Machine-learning estimates, not calculations

* SiTe₂(101̄0) [P3̄m1]/Ti₄O₅(101) [I4/m]: ML-r2SCAN+rVV10 work of separation 2.28 J/m2
* CoSi₂(110) [Fm3̄m]/Gd₂BiO₂(001) [I4/mmm]: ML-r2SCAN+rVV10 work of separation 2.57 J/m2